Estimated by a model fitted to DFT

According to estimated r²SCAN+rVV10, tetragonal HfO₂(001) on orthorhombic ZnO₂H₂(101) has a separation work of 0.98 J m⁻².